Hf3SnZn4 (space group Pmmm, no. 47) by ML-r2SCAN => cohesive energy 3.7 eV/atom
In5MnTi4 (space group P4/m, no. 83) by ML-r2SCAN => cohesive energy 3.6 eV/atom